Compound, Space group, Functional, Result
ScMoO4, C2/c, ML-HSE06, electronic permittivity 5.3
K₂In₂(HPO₄)₄·H₂O, P1̄, ML-r2SCAN, energy of formation -2.0 eV per atom